Estimates from a network trained on simulations for possibly hypothetical materials (not calculations):

Formula, Method, Unrelaxed separation energy per unit area [J/m^2]
MoSSe monolayer (Se side down) contacted by Nb2CS2, ML-r2SCAN+rVV10, 0.4